Estimated by a model fitted to DFT

{"compound": "4H-carborundum", "system": "F(C)–Cl(C)", "method": "ML-DFT-HSE06", "remark": "shallow levels aren't counted", "E(+/2+) - E_VBM [eV]": 2.2}